Surrogate-model predictions

According to ML-estimated DFT-r2SCAN, Co$_\text{i}$ migration in fluorite-type calcium fluoride (triply positive) has a migration barrier of 2.62 eV.

According to estimated DFT-r2SCAN, B$_\text{i}$ migration in GaSb (gallium antimonide) (singly negative) has a migration barrier of 0.6 eV.